Estimated by a model fitted to DFT

## 4H-SiC [P63mc], B_Si-Ge_C pair
ML-predicted HSE06 results
Fermi-level-dependent binding energy at the conduction band's bottom: 0.94 eV

## polar orthorhombic HfO2, C substituting for O next to In on the Hf site
ML-predicted HSE06 results
complex binding energy with E_F at mid-gap: 1.01 eV